Estimates, from a fitted model

For each compound: ML-estimated formation energy [eV/atom]; ML-estimated Debye θ [kelvins]; ML-estimated highest optical mode frequency [cm⁻¹]; ML-estimated Young's modulus [GPa]; ML-estimated average atomic volume [Å³]
Cs₂V₂Se₇ (P2₁/c) = -0.89, 134, 377, 18.1, 30.9
EuCdCl4 = -2.08, 194, 238, 33.2, 26.4
Ge₄O₁₅Cl₂ = -0.84, 308, 1255, 43.7, 14.77
Cu₀.₇₅Ni₁.₂₅TiAl = -0.45, 403, 323, 170, 13.14
Cs2WO4 = -2.35, 155, 910, 22.9, 23.1
Cs₂Fe₃Te₃S = -0.68, 158, 359, 29.9, 30.7
TiAu₃ = -0.33, 218, 204, 139, 16.50
HoPS = -1.74, 359, 370, 141, 19.24
K₁.₇Rb₀.₃O = -1.28, 269, 262, 35.4, 21.9
ZrAl₄H₁₆ = -0.07, 476, 2067, 44.2, 10.82
ScGe₃ = -0.48, 370, 257, 131, 18.03
SnBe6As4Br6 = -0.71, 238, 682, 44.6, 22.4
Cr₇Te₁₀ (R32) = -0.39, 205, 232, 69, 24.1
Gd2O12Te3 = -2.00, 378, 812, 148, 12.98
SiSe3 = -0.40, 162, 481, 20.7, 27.3
AsCo₃ = -0.14, 354, 305, 158, 11.95
Bi₃Ca₅ = -0.94, 203, 212, 57, 32.2
K2Te5 = -0.54, 144, 169, 22.9, 37.2
CaO6 (Fddd) = -0.82, 316, 1357, 36.8, 14.02
Ce₂CN₄ = -1.32, 353, 1807, 122, 14.70
LiNO₂ = -1.00, 359, 1378, 38.3, 11.09
LiFe (Pm-3m) = 0.14, 348, 387, 60, 13.81
CsLi₂ICl₄ = -1.67, 152, 356, 15.9, 28.8
BaCl₂O₄ = -0.98, 206, 934, 30.4, 17.67
MnN₆ (P6₃/mmc) = 0.50, 302, 2228, 35.6, 13.91
SmSH = -1.70, 369, 853, 141, 16.32
La₂NBr₃ = -2.24, 191, 396, 48.7, 27.4
KLi₂P = -0.64, 392, 435, 42.4, 21.4
GeNi₂ = -0.31, 339, 288, 135, 11.61
Ba2Se3O8 = -1.88, 242, 850, 43.7, 17.33
RbH₂IS = -0.76, 116, 2197, 9.8, 29.0
MgTa₂CuSeO₁₀ = -2.20, 395, 1004, 127, 12.96